These calculated values have been blurred a little, so none is exact

At the approximate HSE06 level, Sc replacing a Hf atom beside Mg at a Hf site in monoclinic HfO2 shows a thermodynamic 0/-1 level above the valence band of 1.15 eV.